# Properties predicted by machine learning for real and hypothetical materials (not first-principles results)

Within ML-r2SCAN meta-GGA, TlCo5Ir9Rh (P4/m) (remark: without LO-TO splitting) is found to have a top zone-centre optical mode of 261 1/cm.
Ca(NO3)Cl (Pnma, No. 62) was studied in ML-r2SCAN meta-GGA (remark: without LO-TO splitting), where its top zone-centre optical mode equals 1517 1/cm.